| crystal | space group | system | theory | remark | result |
|---|---|---|---|---|---|
| Bi₄SbSc | P6̄m2 | - | ML-r²SCAN | - | optical absorption per unit volume of a small spherical particle in water between 400 and 700 nm 9 μm²/μm³ |
| Ba₂CuGa₁₂Ir | P4/mmm | - | ML-r²SCAN | - | density of states at the Fermi level 0.31 per eV per atom |
| SrS (strontium sulphide) | Fm3̄m | hydrogen at an interstitial site, in the growth that favours it most | ML-r2SCAN with HSE06 band edges | further charges may be stable | defect formation energy at the valence band maximum (q = 0) 2.6 eV |
| MnO₆Se₂Zn | P1̄ | - | ML-r2SCAN+U shifted to the HSE06 gap | - | Δn (long-wavelength limit) 0.12 |